Estimates, from a fitted model

Columns: ML-estimated Vickers hardness H_V [GPa]; ML-estimated Debye temperature [K]; ML-estimated bulk modulus K [GPa]
YFe1.47Mn0.53Si2 (yttrium iron manganese silicide) | 7.2 447 125
Ce6O (cerium oxide) | 0.9 166 34.0
cobalt diboride (CoB2) | 16 801 255
Ru2B (ruthenium boride) | 11 481 322
TmSn2Pd intermetallic | 2.6 228 90
C1 Ge1 Hf2 | 4.9 376 190
SmMn1.8Fe0.2Si2 (samarium manganese iron silicide) | 6.5 433 107
MgS0.98Se0.02 | 2.4 539 76
Bi1 P1 | 1.1 184 43.8
Mo4AlC3 (molybdenum aluminum carbide) | 5.8 505 247
PrAuGe | 2.8 244 89
B2 Er1 Ni2 | 10 393 164
B2 Li2 Zn5 | 5.8 417 79
Rh0.978Ru0.026Pt0.0055Cu0.0005Ni0.006As | 7.3 325 172
HfCu2 | 3.9 283 133
Cu3 La8 Pb6 Si3 Zr3 | 3.4 230 70